ML estimates

## Y2WO4(TeO3)2 (#15)
ML-r2SCAN results
ZPE: 66.2 meV/atom

## K3TlTh2Te6 (potassium thallium thorium telluride) (#12)
ML-r²SCAN with spin–orbit coupling results
spin-orbit-induced spin splitting in the conduction band: 0.0 meV